Learned estimates of DFT results for known or invented materials (not calculations):

We ran ML-r2SCAN+rVV10 on C12H13BrO2 (C2) and found that its compression modulus is 11.5 GPa.
When Mg3PdY4 (P4/mmm) is calculated with ML-DFT-r2SCAN, the compression modulus is 51.1 GPa.
When AuNiZn2 (R-3m) is calculated with ML-DFT-r2SCAN, the compression modulus is 147 GPa.
We ran ML-r2SCAN+rVV10 on CaScTe2 (P4/mmm) and found that its compression modulus is 55 GPa.
We ran ML-DFT-r2SCAN on thorium orthogermanate (C2/c) and found that its compression modulus is 161 GPa.
We ran ML-DFT-PBEsol on LiPmSmZn (P4mm) and found that its compression modulus is 39.7 GPa.
When Be2Br5Cd (C2/m) is calculated with ML-r2SCAN+rVV10, the compression modulus is 14.3 GPa.
We ran ML-DFT-r2SCAN on Al4Co2Fe9La6Pt2 (P-43m) and found that its compression modulus is 82 GPa.